SrTeO4 in Pbcn, Cl-for-O substitution (Cl_O), growth conditions most conducive to defect formation by ML-r²SCAN with HSE06 band edges (remark: further charges may be stable) → formation energy for E_F in the middle of the band gap 1.2 eV
orthorhombic Zr3N4, interstitial Li (Li_i) by an ML model of the study of a defect (r²SCAN, against HSE06's band edges) (remark: further charges may be stable) → mid-gap defect formation energy in the most favourable chemical-potential limit 1.3 eV